Estimated by a model fitted to DFT

{"compound": "Fm-3m Ni(110) on Fm-3m ZrO2(111)", "method": "estimated r2SCAN+rVV10", "remark": "this method failed a lab check: work of separation", "work of separation (WoS) [J m-2]": 1.6}
{"compound": "diamond-type C(111) covered by Rh(111)", "method": "estimated r2SCAN+rVV10", "remark": "this method failed its lab check", "interfacial cleavage energy [J m-2]": 2.7}
{"compound": "Pm-3m RuAl(111) on Pm-3n Nb3Sn(100)", "method": "estimated r2SCAN+rVV10", "work of separation (WoS) [J m-2]": 5.3}
{"compound": "Cmcm ZrGe2(010) on Amm2 BaTiO3(010)", "method": "estimated r2SCAN+rVV10", "remark": "this method failed a lab check: work of separation", "work of separation (WoS) [J m-2]": 1.6}